{"compound": "Nd8LuScSe6", "space_group": "I4/mmm", "method": "ML-DFT-r2SCAN", "K0 [GPa]": 68}
{"compound": "Ti2Sr7", "space_group": "P-31m", "method": "ML-DFT-r2SCAN", "K0 [GPa]": 15.0}
{"compound": "La3Co2Ga4", "space_group": "C2/m", "method": "ML-DFT-r2SCAN", "K0 [GPa]": 65}
{"compound": "Ca2Zn2Ni10Sn3Ge3", "space_group": "P-4m2", "method": "ML-DFT-r2SCAN", "K0 [GPa]": 122}
{"compound": "Y2Si5", "space_group": "P-62m", "method": "ML-DFT-r2SCAN", "K0 [GPa]": 88}
{"compound": "CaTh(PS4)2", "space_group": "I-4m2", "method": "ML-DFT-r2SCAN", "K0 [GPa]": 39.7}
{"compound": "Mg2InCoGe9", "space_group": "P4/mbm", "method": "ML-DFT-r2SCAN", "K0 [GPa]": 71}
{"compound": "Ba2CaO2F2", "space_group": "I4/mmm", "method": "ML-DFT-r2SCAN", "K0 [GPa]": 70}
{"compound": "Co3Pt4", "space_group": "I4/mmm", "method": "ML-DFT-r2SCAN", "K0 [GPa]": 234}
{"compound": "CaNdPt2Zn", "space_group": "I-4m2", "method": "ML-DFT-r2SCAN", "K0 [GPa]": 88}
{"compound": "TeAsP", "space_group": "Cmm2", "method": "ML-r2SCAN+rVV10", "K0 [GPa]": 29.6}
{"compound": "CeThO4", "space_group": "I41/amd", "method": "ML-r2SCAN+rVV10", "K0 [GPa]": 206}